Values estimated by a neural network for real and hypothetical materials:

Calculations on Ca4PtAl3 (Pmm2) with ML-r2SCAN meta-GGA yield a (ρλ)_max (worst transport axis) of 53 ×10⁻¹⁶ Ω m².

Calculations on LaY$_2$Mn$_4$Al$_2$ (C2/m, #12) with ML-r2SCAN meta-GGA yield a (ρλ)_max (worst transport axis) of 50 ×10⁻¹⁶ Ω m².

With ML-r2SCAN meta-GGA, we obtain for BaNi7Ag2Sn4PdRu (Imm2) an ε$_1$ at 633 nm of -4.

Calculations on glassy Te$_{0.58}$Se$_{0.38}$Ge$_{0.04}$ with ML-r2SCAN+rVV10 (remark: a learned potential made the glass) yield a mean coordination number of 2.

Calculations on Ta$_3$V$_2$Fe (P4/mmm, #123) with ML-r2SCAN meta-GGA yield a largest magnetic moment from the spin density integrated over an atomic sphere of 1.3 μB.

With ML-r2SCAN meta-GGA, we obtain for Sr$_3$Ca$_5$Fe$_3$Si$_2$SbO$_{19}$ (Pc, #7) a vibrational Helmholtz free energy at 200 K of 55 meV atom⁻¹.

Calculations on Ca2Be4Ga3Sn (P-4m2) with ML-r2SCAN meta-GGA yield a second-order elastic constant C$_{11}$ of 130 GPa.

Calculations on boron trioxide (Ia$\bar{3}$, #206) (temp. 300 K) with ML-r2SCAN meta-GGA yield a frequency at which the normalised accumulated lattice thermal conductivity reaches 50% of 78 1/cm.